amorphous Ge21Si30Sb6S20Te23 / an ML model of a learned potential / density: 3.86 g/cm³
amorphous S<sub>0.57</sub>Sb<sub>0.24</sub>As<sub>0.19</sub> / an ML model of a learned potential / density: 3.67 g/cm³
amorphous Se<sub>0.52</sub>Sb<sub>0.29</sub>Te<sub>0.12</sub>Ge<sub>0.07</sub> / an ML model of a learned potential / density: 5.04 g/cm³
amorphous Te<sub>0.36</sub>As<sub>0.22</sub>Ga<sub>0.2</sub>S<sub>0.12</sub>Sb<sub>0.1</sub> / an ML model of a learned potential / density: 5.07 g/cm³
amorphous As<sub>0.31</sub>Ge<sub>0.31</sub>S<sub>0.22</sub>Ga<sub>0.16</sub> / an ML model of a learned potential / density: 4.40 g/cm³
amorphous As<sub>0.4</sub>Si<sub>0.25</sub>S<sub>0.19</sub>Ga<sub>0.09</sub>Ge<sub>0.07</sub> / an ML model of a learned potential / density: 3.79 g/cm³
amorphous silicon aluminum yttrium oxynitride (Si<sub>0.56</sub>Al<sub>0.26</sub>Y<sub>0.18</sub>O<sub>0.965</sub>N<sub>0.543</sub>) / an ML model of a learned potential / density: 3.28 g/cm³
amorphous silicon aluminum strontium titanium oxynitride (Si<sub>0.37</sub>Al<sub>0.27</sub>Sr<sub>0.25</sub>Ti<sub>0.11</sub>O<sub>0.911</sub>N<sub>0.469</sub>) / an ML model of a learned potential / density: 3.37 g/cm³
amorphous Si<sub>0.64</sub>Mg<sub>0.25</sub>Ti<sub>0.11</sub>O<sub>x</sub> / an ML model of a learned potential / density: 2.48 g/cm³
amorphous Si<sub>0.7</sub>La<sub>0.16</sub>Al<sub>0.14</sub>O<sub>x</sub> / an ML model of a learned potential / density: 2.95 g/cm³
amorphous As<sub>0.45</sub>S<sub>0.33</sub>Se<sub>0.13</sub>Si<sub>0.09</sub> / an ML model of a learned potential / density: 3.27 g/cm³
amorphous Se<sub>0.58</sub>Ge<sub>0.26</sub>Si<sub>0.16</sub> / an ML model of a learned potential / density: 3.93 g/cm³